These calculated values have been blurred a little, so none is exact.

Note on Fm-3m PbSe(100) on top of P4/nmm BiOCl(001): conduction-band edge of PbSe above that of BiOCl with approximate r2SCAN+rVV10 with HSE06 band edges is 0.7 eV.
The value we adopt for the approximate HSE06 hybrid DFT binding energy of the complex for neutral pair from neutral constituents (isolated defects minus complex) of the hydrogen–fluorine complex (H_i–F_O) in monoclinic ZrO2 is 2.42 eV.
The approximate HSE06 hybrid DFT result for the binding energy of the complex for neutral pair from neutral constituents (isolated defects minus complex) of the potassium–germanium complex (K_i–Ge_Si) in α-quartz SiO2 is 1.69 eV.
Approximate PBE0 binding energy of the complex for (O_i–O_i)[+2] from O_i[+1] + O_i[+1] (isolated defects minus complex) for interstitial O next to interstitial O in beta-Ga2O3 (C2/m): about 0.0 eV.
Estimated work of interfacial separation for a P6_3/mmc Ti(10-11)/I-42d AgInSe2(103) stack (remark: this method failed a lab check: work of separation) (approximate r2SCAN+rVV10): 3.49 J/m2.
The binding energy of the complex for (B_Si–O_C)[0] from B_Si[−1] + O_C[+1] (isolated defects minus complex) for B on Si's site next to O on C's site in 4H-SiC (P63mc), according to approximate HSE06 hybrid DFT, is about 2.0 eV.
Based on approximate r2SCAN meta-GGA, the migration energy (Em) for three-dimensional transport for interstitial fluorine diffusion in bixbyite Sc2O3 (-1 charge state) is estimated at about 1.63 eV.
For a system consisting of the vacancy–sulfur complex (V_P–S_P) in GaP (remark: the host may rearrange around S_P–v_P(0); S_P–v_P can rearrange into a lower defect; v_P can rearrange into a lower defect), the approximate HSE06 hybrid DFT binding energy of the complex for neutral pair from neutral constituents (isolated defects minus complex) is about 1.79 eV.
Entry for C in place of As or P at the interface of In0.5Al0.5As on InP(001) (1.43×10¹⁴ per cm²): approximate HSE06 hybrid DFT E(solute at interface) − E(solute in bulk InP) = about -0.33 eV.
Checked the approximate HSE06 hybrid DFT metastable (−2/−1) charge transition level above the VBM for Ge on Zr's site next to Mg on Zr's site in monoclinic ZrO2 (P21/c) and got 1.4 eV.
